Surrogate-model predictions

Calculations on As1 Pd8 Y2 [No. 38] with ML-r²SCAN yield a C13 of 109 GPa.